Calculated results with some random noise added

With approximate HSE06, we obtain for a nearest-neighbor pair of S replacing a C atom and O at a C site in diamond (C) (remark: O_C–S_C(0) has rearranged away from the named sites) a fixed-charge binding energy (q = 0) of 5.62 eV. Calculations on the nearest-neighbour pair of the Al-on-Si substitution and substitutional Mg on the Si site in α-quartz SiO2 with approximate HSE06 yield a binding energy (positive if they attract) (Al_Si(-1) + Mg_Si(-1) → Al_Si–Mg_Si(-2)) of 0 eV. Calculations on the nearest-neighbour pair of Ta at a site normally held by Hf and an extra N atom between lattice sites in monoclinic HfO2 with approximate HSE06 (remark: Ta_Hf–N_i can rearrange into a lower defect; N_i can rearrange into a lower defect) yield a E_B (neutral) of 2.42 eV. Calculations on an In_Ga substitution beside Cd replacing a Ga atom in wurtzite GaN with approximate HSE06 yield a binding energy evaluated at the conduction band's bottom of 0.31 eV. Calculations on a complex of substitutional Sn on the Ga sublattice and Sn replacing a Ga atom in beta-Ga2O3 (C2/m) with approximate HSE06 yield a binding energy (positive if they attract) (Sn_Ga(+1) + Sn_Ga(+1) → Sn_Ga–Sn_Ga(+2)) of -0.42 eV. Calculations on Ga on Al's site next to a vacancy of Al in theta-Al2O3 with approximate HSE06 (remark: Ga_Al–v_Al(-3) may not be converged; v_Al(-3) may not be converged) yield a binding energy (Fermi level at mid-gap) of 0.58 eV. With approximate HSE06, we obtain for Ta substituting for Hf in the first coordination shell of one N atom in place of a host O atom in Hf0.5Zr0.5O2 in hafnia's polar orthorhombic form, with Hf and Zr in alternate (001) planes an energy released by the reaction N_O(-1) + Ta_Hf(-1) → N_O–Ta_Hf(-2) of 0.32 eV. With approximate HSE06, we obtain for the nearest-neighbour configuration of substitutional Be on the Ga site and C on the As sublattice in zinc-blende GaAs (F-43m) a stabilization energy of the pair in Be_Ga(-1) + C_As(-1) → Be_Ga–C_As(-2) of 0.11 eV. Calculations on the H_i-O_i complex in Si-I with approximate HSE06 yield an energy lowering upon pairing, H_i(-1) + O_i(0) → H_i–O_i(-1) of 0.47 eV. Calculations on the nearest-neighbour pair of substitutional Zr on the La site and a single Ge atom replacing La in hexagonal La2O3 with approximate HSE06 yield a binding energy at E_F = the conduction band's bottom of -0.04 eV. With approximate HSE06, we obtain for the 1NN complex of one Bi atom in place of a host Ge atom with N occupying one Ge site in diamond-cubic Ge (Fd-3m) a reaction energy gain for Bi_Ge(+1) + N_Ge(-1) → Bi_Ge–N_Ge(0) of 1.62 eV. Calculations on Be in place of one Al atom beside B on the Al site in wurtzite AlN with approximate HSE06 yield a binding energy (positive if they attract) (Fermi level at the conduction band's bottom) of 0.19 eV. Calculations on Sr at a site normally held by La with F occupying one O site as its nearest neighbour in rhombohedral LaAlO3 with approximate HSE06 yield a Fermi-level-dependent binding energy at the conduction band's bottom of 0.06 eV. With approximate HSE06, we obtain for a Cl atom occupying an O site next to Mg replacing a Zr atom in monoclinic ZrO2 a binding energy (positive if they attract) (between neutral defects) of 4.1 eV. With approximate HSE06, we obtain for B on N's site next to Mg on B's site in h-BN a binding energy (positive if they attract) (B_N(0) + Mg_B(+1) → B_N–Mg_B(+1)) of 4.82 eV. Calculations on an empty O lattice site directly beside N on the O sublattice in cubic Y2O3 (Ia-3) with approximate HSE06 yield a fixed-charge binding energy (q = -1) of 0.24 eV. Calculations on the Zn_Ga substitutional defect immediately neighbouring the Be_Ga substitutional defect in In0.5Ga0.5As, with In and Ga in alternate (001) planes (the real alloy is mostly random) with approximate HSE06 yield a binding energy for all-neutral constituents of -0.51 eV. Calculations on a complex of S at an O site and the O vacancy in zincite (ZnO) with approximate HSE06 yield a binding energy for S_O(0) + v_O(+2) → S_O–v_O(+2) of 0.17 eV. With approximate HSE06, we obtain for a nearest-neighbor pair of substitutional W on the Mo sublattice and O on the S site in 2H-MoS2 (P63/mmc) a binding energy of the neutral pair of -0.29 eV. Calculations on a single P atom replacing Si immediately neighbouring one N atom in place of a host O atom in zircon, ZrSiO4 with approximate HSE06 yield a binding energy (positive if they attract) (N_O(-1) + P_Si(+1) → N_O–P_Si(0)) of 0.8 eV. Calculations on a single Ga atom replacing Sb next to a vacant Sb site in zinc-blende GaSb with approximate HSE06 (remark: Ga_Sb–v_Sb(-3) can rearrange into a lower defect; the host may rearrange around Ga_Sb–v_Sb(-3); Ga_Sb–v_Sb can rearrange into a lower defect; v_Sb(-1) can rearrange into a lower defect; v_Sb can rearrange into a lower defect) yield a binding energy for E_F pinned at the conduction band's bottom of 0.08 eV. Calculations on a F atom at an interstitial site beside a Cl_C substitution in 4H-SiC with approximate HSE06 yield a defect-pair binding energy for Cl_C(+2) + F_i(-1) → Cl_C–F_i(+1) of 1.76 eV. With approximate HSE06, we obtain for S on P's site next to a vacancy of P in zinc-blende GaP (remark: S_P–v_P(-2) can rearrange into a lower defect; S_P–v_P can rearrange into a lower defect; v_P(-3) can rearrange into a lower defect; v_P can rearrange into a lower defect; a lower state of v_P(-3) may be missing) a binding energy (positive if they attract) (S_P(+1) + v_P(-3) → S_P–v_P(-2)) of 0.98 eV. Calculations on a Mg atom occupying a Si site next to a vacancy on the N site in beta-Si3N4 (P63/m) with approximate HSE06 yield a binding energy for all-neutral constituents of 4.88 eV.